# ML estimates for known or invented materials (not calculations)

compound & symmetry & method & heat of formation with spin-orbit effects included [eV per atom] \\
\hline
GeY5Au6 & Cmmm & ML-r²SCAN & -0.87 \\
Tl(BF4)F & No. 2 & ML-r²SCAN & -2.63 \\